These calculated values have been blurred a little, so none is exact

{"compound": "ferroelectric orthorhombic hafnium oxide", "system": "nearest-neighbor Ti_Hf–Va_O pair", "method": "approximate HSE06", "association energy ((Ti_Hf-Va_O)^2+ formed from Ti_Hf^0 + Va_O^2+, isolated defects minus complex) [eV]": 0.83}